crystal	theory	remark	work of separation [J/m²]
hexagonal aluminum diboride (0001) covered by cubic BaMoO3(100)	ML-r2SCAN+rVV10	this method failed a lab check	2.32